Estimated by a model fitted to DFT

| compound | functional | interfacial work of separation [J m-2] |
|---|---|---|
| I-43d Cu15Si4(110) on Pm-3m FeCo(110) | surrogate r2SCAN+rVV10 | 3.55 |
| P212121 BeO2H2(101) on P63/mmc MoTe2(0001) | surrogate r2SCAN+rVV10 | 0.21 |